Task: estimate the ML-r2SCAN+rVV10 result for non-crystalline B<sub>41</sub>H<sub>44</sub>Se<sub>15</sub> (ρ = 2.020 g/cm³) (remark: a learned potential made the glass).
Answer: formation energy per atom (E<sub>form</sub>) 0.01 eV/atom

Q: What does ML-r2SCAN+rVV10 with HSE06 band edges give for 1L HfSe<sub>2</sub> on a PtTe electrode (remark: this method failed a lab check)?
A: The E<sub>c</sub> − E<sub>F</sub> at the interface is 0.26 eV.

Q: What does ML-r²SCAN give for Bi<sub>2</sub>MgIrO<sub>6</sub> [P2<sub>1</sub>/c]?
A: The enthalpy of formation is -1.47 eV/atom.

Q: What does ML-r²SCAN give for amorphous SiO<sub>2</sub>/HfO<sub>2</sub> with a mixed-oxide dipole layer (50% Al, 50% Ge) (remark: a learned potential made the glass; this method failed a lab check; the HfO2 is largely crystalline)?
A: The ΔV<sub>th</sub> is 0.121 V.

Task: estimate the ML model of a learned potential result for non-crystalline TiSiAlO<sub>x</sub>N<sub>y</sub> (Ti:Si:Al = 47:34:19, O:N = 77:23).
Answer: mass per unit volume 3.40 g cm⁻³

Q: What does ML-HSE06 + spin-orbit coupling give for the In<sub>0.8125</sub>Ga<sub>0.1875</sub>As<sub>0.6875</sub>P<sub>0.3125</sub>–In<sub>0.5</sub>Al<sub>0.5</sub>As<sub>0.375</sub>P<sub>0.625</sub> heterointerface on a (001) In<sub>0.1875</sub>Al<sub>0.8125</sub>As substrate (remark: this method failed a lab check)?
A: The conduction band step from the first layer to the second layer is 0.73 eV.

Task: estimate the ML-HSE06 + spin-orbit coupling result for the Ge<sub>0.1875</sub>Si<sub>0.8125</sub>–Si heterointerface on a (110) Ge substrate (remark: this method failed a lab check).
Answer: valence band step from the second layer to the first layer 0.10 eV

Q: What does ML-r2SCAN+rVV10 give for a (001)-oriented K<sub>2</sub>SnBr<sub>6</sub> surface [P-1]?
A: The valence band maximum below the vacuum level is 6.97 eV.

Task: estimate the ML-r2SCAN with HSE06 band edges result for ZnO (000-1) covered by CoSi (remark: this method failed a lab check).
Answer: E<sub>c</sub> − E<sub>F</sub> at the interface -0.16 eV

Task: estimate the ML-DD-RSH-CAM result for V on Li's site in LiPa3O8 [Pm-3m] (remark: further charges may be stable).
Answer: (+/0) level relative to the valence band maximum 4.35 eV

Q: What does ML-r2SCAN with hybrid band edges give for amorphous Sm0.6Ga0.4O1.5 on GaN (remark: a learned potential made the glass; this method failed a lab check; 4f levels left out)?
A: The electron injection barrier is 1.10 eV.

Task: estimate the ML-r²SCAN result for Mn<sub>2</sub>Ni<sub>8</sub>Au [C2/m].
Answer: bulk modulus 186 GPa

Task: estimate the ML-r2SCAN+rVV10 with HSE06 band edges result for Pm-3n V3Sn(100) on F-43m ZnSe(110) (remark: this method failed a lab check).
Answer: E<sub>c</sub> − E<sub>F</sub> at the interface 0.60 eV

Task: estimate the ML-r²SCAN result for a (0001)-oriented MoNi<sub>3</sub>Rh<sub>3</sub> surface [P6<sub>3</sub>/m].
Answer: WF 5.01 eV

Task: estimate the ML-r²SCAN result for As2O5 [Fdd2].
Answer: shear modulus G 25.7 GPa

Q: What does ML-r²SCAN give for a (110)-oriented Fe<sub>6</sub>CoCu<sub>2</sub> surface [I4/mmm]?
A: The specific surface energy is 2.28 J m⁻².

Task: estimate the ML-r2SCAN+rVV10 result for R-3c Al2O3(0001) on I41/a HfGeO4(001) (remark: this method failed a lab check).
Answer: ideal work of separation 1.35 J m⁻²

Q: What does ML-r²SCAN give for amorphous SiO<sub>2</sub>/HfO<sub>2</sub> with a mixed-oxide dipole layer (50% C, 50% Y) (remark: a learned potential made the glass; this method failed a lab check; the HfO2 is largely crystalline)?
A: The ΔV<sub>th</sub> is -0.421 V.

Q: What does ML-r²SCAN give for the (0001) surface of IrBe3 [P63/mmc]?
A: The WF is 4.91 eV.

Q: What does ML-r2SCAN+rVV10 give for non-crystalline Ti<sub>0.65</sub>B<sub>0.27</sub>Hf<sub>0.08</sub>O<sub>1.865</sub> (remark: a learned potential made the glass)?
A: The elastic modulus is 105 GPa.

Task: estimate the ML-r²SCAN result for LaPaGe<sub>2</sub>O<sub>8</sub> [I-4m2] (300 K).
Answer: isotopically pure lattice thermal conductivity 6.5 W m-1 K-1

Q: What does ML-r2SCAN+rVV10 with HSE06 band edges give for a TiAl (101)/SnO<sub>2</sub> (101) (rutile structure) stack?
A: The E<sub>c</sub> − E<sub>F</sub> at the interface is -0.37 eV.

Task: estimate the ML-r2SCAN+rVV10 with HSE06 band edges result for an Al (111)/CaO (001) (rock salt structure) stack.
Answer: E<sub>c</sub> − E<sub>F</sub> at the interface 1.64 eV

Task: estimate the ML-r2SCAN+rVV10 result for non-crystalline Ge<sub>23</sub>Mg<sub>10</sub>Te<sub>67</sub> (remark: a learned potential made the glass).
Answer: formation energy per atom (E<sub>form</sub>) -0.07 eV/atom

Q: What does ML-r²SCAN give for Hf<sub>4</sub>Mg<sub>2</sub>Al<sub>3</sub>Zn<sub>4</sub> [R-3m]?
A: The enthalpy of formation is -0.29 eV/atom.

Q: What does ML-HSE give for a (010)-oriented KMnP<sub>2</sub>S<sub>7</sub> surface [P2<sub>1</sub>/c] (from the bulk band edges)?
A: The valence band maximum below the vacuum level is 6.16 eV.

Task: estimate the ML-r2SCAN+rVV10 result for an orthorhombic Sr<sub>3</sub>As<sub>4</sub> (110)/anti-Ruddlesden-Popper Ca<sub>4</sub>P<sub>2</sub>O (001) stack (remark: this method failed a lab check).
Answer: ideal work of separation 0.73 J m⁻²

Q: What does ML-r2SCAN+rVV10 with HSE06 band edges give for the orthorhombic Sr<sub>2</sub>PdO<sub>3</sub> (001)/cubic SrTiO<sub>3</sub> (100) heterojunction?
A: The valence band step from the substrate to the film is 0.92 eV.

Task: estimate the ML-r²SCAN result for TcGe<sub>9</sub>As<sub>3</sub>W<sub>5</sub> [P1].
Answer: room-temperature resistivity 71 micro-ohm cm

Q: What does ML-r2SCAN+rVV10 with HSE06 band edges give for a hydrogen interstitial defect in Na<sub>2</sub>In<sub>2</sub>Te<sub>3</sub> [C2/m] (remark: further charges may be stable)?
A: The (+/0) level relative to the valence band maximum is 0.85 eV.

Q: What does ML-r²SCAN give for a (10-17)-oriented MoAl<sub>4</sub>C<sub>3</sub> surface [R-3m]?
A: The specific surface energy is 1.33 J m⁻².

Q: What does ML-r2SCAN+rVV10 give for Ag2P7 [C2/m]?
A: The m<sub>h</sub> is 0.54 mₑ.